Crystal & Theory & Remark & p-type Schottky barrier height [eV] \\
\hline
Cu2SnTe3(010) contact to K2Se3(110) & ML-r2SCAN+rVV10 with HSE06 band edges & this method failed a lab check & 0.86 \\
In(101) contact to CaSe(100) & ML-r2SCAN+rVV10 with HSE06 band edges & this method failed a lab check & 1.76 \\
Ti6O(10-11) contact to SnF3(110) & ML-r2SCAN+rVV10 with HSE06 band edges & this method failed a lab check & 2.95 \\
Pnma Ni2Ge(001) on R-3m AgScO2(0001) & ML-r2SCAN+rVV10 with HSE06 band edges & this method failed a lab check & 1.03 \\
Cu6Sn5(100) contact to LaN(100), lattice match 2 & ML-r2SCAN+rVV10 with HSE06 band edges & this method failed a lab check & 0.97 \\
Bi2Ir2O7(111) contact to SrZn2As2(0001) & ML-r2SCAN+rVV10 with HSE06 band edges & this method failed a lab check & 0.31 \\
monoclinic MoO2(10-1) contact to tetragonal GeO2(110) & ML-r2SCAN+rVV10 with HSE06 band edges & this method failed a lab check & 3.16 \\
NiS(02-21) contact to Ca2Ge(011) & ML-r2SCAN+rVV10 with HSE06 band edges & this method failed a lab check & -0.03 \\
Hf2Si(001) contact to rhombohedral Al2O3(01-12), lattice match 2 & ML-r2SCAN+rVV10 with HSE06 band edges & this method failed a lab check & 5.05 \\
LaSe(100) contact to LiNbO2(0001) & ML-r2SCAN+rVV10 with HSE06 band edges & this method failed a lab check & 0.91 \\
MgAg(111) contact to Zn3P2(001) & ML-r2SCAN+rVV10 with HSE06 band edges & this method failed a lab check & 0.40 \\
WC(10-11) contact to cubic CdS(100) & ML-r2SCAN+rVV10 with HSE06 band edges & this method failed a lab check & 1.60 \\